Surrogate-model predictions

* monoclinic Ga2O3, P_O–Li_Ga center: surrogate HSE complex binding energy (neutral pair from neutral constituents, energy released on pairing) 3.64 eV